Properties predicted by machine learning for materials that may not exist (not simulated directly)

[ML-r2SCAN+rVV10] NiSi(001)/ScGe₂(010) (remark: this method failed a lab check): work of separation (WoS) = 2.84 J/m²
[ML-r²SCAN] rubidium tantalate (RbTaO₃) [#221]: G-modulus = 137 GPa
[ML-r2SCAN+U+rVV10] CeHf₃Zr₄O₁₆ (cerium hafnium zirconium oxide) [#119]: E_f = -3.78 eV atom⁻¹
[ML-r2SCAN with HSE06 band edges] SrBi6V4O20 [P-1], Sr vacancy, in the growth that favours it most (remark: further charges may be stable): formation energy (EF = Eg/2) = 0.76 eV
[ML-r2SCAN with HSE06 band edges] RhSiTe [Pbca], Cr on Te's site, in the growth that favours it most (remark: further charges may be stable): formation energy (EF = Eg/2) = 2.51 eV
[ML-r²SCAN] Ca₄SbAsO [#107]: G-modulus = 38.5 GPa
[ML-r²SCAN] amorphous Ti–La–Nb–Zr–O (11.2 at.% Ti, 10.2 at.% La, 6.5 at.% Nb, 6.1 at.% Zr and 66 at.% O) (remark: a learned potential made the glass): static k value = 25.1
[ML-r²SCAN] Dy7Tm21O36F12 [Pbcm]: electron effective mass = 0.79 m₀
[ML-r2SCAN+rVV10] Th₃Sb₄(110)/ZrSe₃(001) (remark: this method failed a lab check): work of separation (WoS) = 0.92 J/m²
[ML-HSE] amorphous Ga₂S₃ (remark: a learned potential made the glass): estimated bandgap energy with band tails omitted = 3.07 eV
[ML-HSE06+SOC] junction between Ge and Cd₀.₄₃₇₅Zn₀.₅₆₂₅S (substrate: GaAs₀.₃₇₅Sb₀.₆₂₅(001)) (remark: this method failed a lab check): ΔEv (Ge relative to Zn₀.₅₆₂₅Cd₀.₄₃₇₅S) = 1.84 eV
[ML-r²SCAN] TaMoN on 4H-SiC(000-1): interfacial energy = 0.31 J/m²